Surrogate-model predictions for possibly hypothetical materials (not calculations).

## Cu$_3$Al (001) on NiBr$_2$ (0001)
ML-r2SCAN+rVV10 with HSE06 band edges results
remark: this method failed a lab check
Schottky barrier Φ$_n$: 1.10 eV

## MnAs (10$\bar{1}$0) on Mg$_3$Sb$_2$ (0001)
ML-r2SCAN+rVV10 with HSE06 band edges results
remark: this method failed a lab check
Schottky barrier Φ$_n$: 0.42 eV

## I4/mcm Ta2B(101) on Imma Zn2SnO4(100) [spinel (110)]
ML-r2SCAN+rVV10 with HSE06 band edges results
remark: this method failed a lab check
Schottky barrier Φ$_n$: -0.05 eV

## Pm-3m FeCo(110) on Pbcn AlTaO4(010)
ML-r2SCAN+rVV10 with HSE06 band edges results
remark: this method failed a lab check
Schottky barrier Φ$_n$: 1.09 eV

## PtSe$_2$ (0001) on AgAlS$_2$ (101)
ML-r2SCAN+rVV10 with HSE06 band edges results
remark: this method failed a lab check
Schottky barrier Φ$_n$: 1.96 eV

## PdTe$_2$ (0001) on rhombohedral InSe (0001), lattice match 2
ML-r2SCAN+rVV10 with HSE06 band edges results
remark: this method failed a lab check
Schottky barrier Φ$_n$: 0.17 eV

## P-3m1 Co2AlSi2(01-11) on P63/m Si3N4(10-10)
ML-r2SCAN+rVV10 with HSE06 band edges results
remark: this method failed a lab check
Schottky barrier Φ$_n$: 3.63 eV

## YGe (010) on CaS (100), lattice match 2
ML-r2SCAN+rVV10 with HSE06 band edges results
remark: this method failed a lab check
Schottky barrier Φ$_n$: 0.37 eV

## Nb$_5$Te$_4$ (110) on hexagonal BN (0001)
ML-r2SCAN+rVV10 with HSE06 band edges results
remark: this method failed a lab check
Schottky barrier Φ$_n$: 2.45 eV

## Nb$_3$Si (110) on cubic CdSe (100)
ML-r2SCAN+rVV10 with HSE06 band edges results
remark: this method failed a lab check
Schottky barrier Φ$_n$: 0.10 eV

## Pm-3m VRh3(110) on F-43m InSb(110)
ML-r2SCAN+rVV10 with HSE06 band edges results
remark: this method failed a lab check
Schottky barrier Φ$_n$: -0.13 eV

## Pm-3m ZrRh3(100) on Fm-3m NaCl(100)
ML-r2SCAN+rVV10 with HSE06 band edges results
remark: this method failed a lab check
Schottky barrier Φ$_n$: 1.82 eV